To the reader: each result here is what a machine-learned model estimates the named functional would give, not a calculation or measurement. Some random noise has been added.

Density functional theory with surrogate r2SCAN puts the relaxed adhesion energy (work per area to split the interface, minimized over which surface keeps the impurity) for a layer of Bi(0001) on a substrate of orthorhombic perovskite-type LaScO3(010) with B impurities at 3.8e14 cm⁻² sandwiched between them (remark: not checked against measurements) at 0.7 J/m2.
Q: What is the surrogate r2SCAN+rVV10 work of adhesion (energy per area to part the interface into relaxed surfaces, leaving the impurity where the energy is lower) for the Li(110)/B-ended aluminium diboride-type TiB2(0001) interface with 1.3e15 S atoms per square centimetre (remark: this method has passed no lab check, and failed one on pairs that react)? A: about 0.4 J/m².
With the surrogate r2SCAN functional, the work of separation after relaxation for an overlayer of TiN(001) on Ta3N5(110) (pseudobrookite structure) with 3.6 atoms of Si per square nanometre at the buried interface (remark: not checked against measurements) works out to about 0.3 J/m².
For a layer of Pd(001) on a substrate of In2O3(110) (bixbyite structure) with F impurities at 2.8e14 cm⁻² sandwiched between them (remark: this method failed a lab check: a work of adhesion's change between two substrates), the work of separation (relaxed separated slabs minus the joined interface, per unit area, with the impurity on its preferred side) at the surrogate r2SCAN+rVV10 level of theory is 1.44 J/m².
Surrogate r2SCAN | the Ru(0001)/Ga-ended Ti2GaC(0001) (211 MAX structure) interface with Cl at 7.0 atoms per nm² (remark: not checked against measurements) | relaxed work of separation (impurity left on the energetically preferred surface) | 0.12 J/m2
The value we adopt for the surrogate r2SCAN+rVV10 interfacial work of separation (both surfaces relaxed, impurity retained by the one that binds it more strongly) of a layer of Bi(0001) on a substrate of baddeleyite-type ZrO2(001) with 9.3 atoms/nm² of O sandwiched between them (remark: this method failed a lab check: a work of adhesion's change between two substrates) is 0.6 J/m².
We consider an overlayer of Cu(111) on TaN-ended ε-TaN-type TaN(11-21) with O at 0.33 monolayer coverage at the buried interface (remark: not checked against measurements), for which the surrogate r2SCAN interfacial work of separation (both surfaces relaxed, impurity retained by the one that binds it more strongly) is 1.4 J/m2.
Estimated work of separation after relaxation for the Mg(0001)-on-LiF(110) (rock salt structure) interface carrying 7.7 atoms of Si per square nanometre (remark: this method failed a lab check: a work of adhesion's change between two substrates) (surrogate r2SCAN+rVV10): 1.0 J/m2.
